Machine-learning estimates, not calculations

estimated HSE06 run on HfO2 (Pca21), Ta on Hf's site next to Ti on Hf's site finished: complex binding energy for (Ta_Hf–Ti_Hf)^{•••} formed from Ta_Hf^{•} + Ti_Hf^{••} (positive = bound) = -0.09 eV
ML-estimated HSE06 run on c-Si, substitutional N dopant neighboring a Fe interstitial defect finished: complex binding energy for (N_Si–Fe_i)^{×} formed from N_Si^{×} + Fe_i^{×} (positive = bound) = 1.31 eV
surrogate HSE06 run on wurtzite GaN (P63mc), Fe on Ga's site next to Zr on Ga's site finished: complex binding energy for (Fe_Ga–Zr_Ga)^{×} formed from Fe_Ga′ + Zr_Ga^{•} (positive = bound) = 0.71 eV
estimated HSE06 run on alpha-quartz SiO2, As substituting for O neighboring Hf substituting for Si finished: complex binding energy for neutral pair from neutral constituents (positive = bound) = 0.4 eV
estimated HSE06 run on 4H-SiC (P63mc, #186), Mo substituting for C neighboring Pd substituting for Si finished: complex binding energy for (Mo_C–Pd_Si)^{••} formed from Mo_C^{••} + Pd_Si^{×} (positive = bound) = 1.14 eV
ML-HSE06 run on ordered Hf0.5Zr0.5O2 (Pc, #7), Be interstitial defect neighboring an O self-interstitial, ordered alloy phase finished: complex binding energy for (Be_i–O_i)^{×} formed from Be_i^{••} + O_i′′ (positive = bound) = 1.21 eV